A fitted model's guesses.

Crystal  Space group  Method  Cohesive energy [eV/atom]
Cu1 F7 Sc1 Te1 Zr1  P1  ML-r2SCAN  5.2
B1 Nb3  Pmmm  ML-r2SCAN  6.7